Surrogate-model predictions

Task: estimate the ML-HSE06 result for an extra O atom between lattice sites in the first coordination shell of Cd on the Hf sublattice in m-HfO2.
Answer: binding energy in the neutral charge state 1.38 eV